Machine-learning estimates, not calculations

{"compound": "monoclinic HfO2", "space_group": "P21/c", "system": "As_O-In_Hf pair", "method": "ML-estimated HSE06", "charge-conserving binding energy for As_O(+1) + In_Hf(-1) → As_O–In_Hf(0) [eV]": 0.74}
{"compound": "zinc-blende GaP", "system": "Cu on the Ga sublattice as a nearest neighbour of Li at an interstitial site", "method": "ML-predicted HSE06", "neutral complex dissociation energy [eV]": 2.65}